Neural-network predictions for known or invented materials (not calculations):

crystal  space group  system  theory  remark  result
amorphous Al₀.₅₇Si₀.₂₅Mg₀.₁₁La₀.₀₇O₁.₅₇  -  -  ML-r2SCAN with HSE06's shift  a learned potential made the glass; this method failed a lab check  estimated optical band gap E_g from the Tauc plot 6.41 eV
ordered Cs₀.₅K₀.₅I  P4/mmm, no. 123  -  ML-r2SCAN+rVV10  -  estimated VBM–CBM gap 4.34 eV
Rb₂NaCoF₆  Immm, no. 71  -  ML-HSE06 hybrid DFT  -  estimated VBM–CBM gap 4.03 eV
Si₂SnBTe₅  Cm, no. 8  -  ML-r2SCAN meta-GGA  -  G 9.8 GPa
TiGeF₆  P-1, no. 2  -  ML-r2SCAN meta-GGA  -  G 10.0 GPa
CsZnH₃  P2₁/c, no. 14  -  ML-HSE06 hybrid DFT  -  estimated VBM–CBM gap 4.71 eV
amorphous As51Se33S16  -  -  ML-r2SCAN+D3  a learned potential made the glass  E_form -0.01 eV atom⁻¹
Na₃SbSe₄  I-43m, no. 217  -  ML-r2SCAN and r2SCAN+rVV10  -  static dielectric constant κ 13.6
SrLi₄As₂O₈  Amm2, no. 38  strontium interstitial migration, ion charge: 2, path: the easiest  ML-HSE06 on a learned potential's paths  -  activation energy for migration 0.93 eV
CaYAuSe2S  Cmcm  Au migration by the interstitial mechanism, charge: 1, path: the easiest  ML-HSE06 on a learned potential's paths  -  activation energy for migration 0.27 eV
K₃MgFe₃Br₈  R-3m, no. 166  -  ML-r2SCAN+rVV10  -  effective mass of holes 14.8 m_e
NiV₂O₆  Pbcn, no. 60  nitrogen replacing oxygen, under the most favorable growth conditions for the defect  ML-r2SCAN with HSE06 band edges  further charges may be stable  formation energy with the Fermi level at midgap 3.76 eV
(100) TiTa₅C₄ surface  C2/m, no. 12  -  ML-r2SCAN meta-GGA  -  surface energy 2.41 J/m2
Ni₀.₅W₀.₄₆Pb₀.₀₄ glass  -  -  ML-r2SCAN meta-GGA  a learned potential made the glass  E_form 0.25 eV atom⁻¹
Rb₁₆Np₈Tl₇HgO₄₈  I4/mmm, no. 139  -  ML-HSE06 hybrid DFT  -  high-frequency dielectric constant 4.04
monolayer InSe on PtTe  -  -  ML-r2SCAN+rVV10  -  W_ad (unrelaxed) 0.31 J/m2